Estimates from a network trained on simulations for possibly hypothetical materials (not simulated directly)

| compound | theory | remark | formation energy [eV/atom] |
|---|---|---|---|
| amorphous In₂₈.₃Hf₅.₁Zn₃.₉Sn₂O₆₀.₆ | ML-r2SCAN+rVV10 | a learned potential made the glass | -2.05 |
| amorphous NiP (atomic ratio Ni:P = 13:87, ρ = 2.382 g/cm³) | ML-r2SCAN+rVV10 | a learned potential made the glass | 0.06 |
| amorphous SiTeSe (atomic ratio Si:Te:Se = 26:12:62) | ML-r2SCAN+rVV10 | a learned potential made the glass | -0.28 |
| amorphous Ge₁₈.₁Ti₆.₆Zr₅.₉Nb₂.₃O₆₇.₁ | ML-r2SCAN+rVV10 | a learned potential made the glass | -2.45 |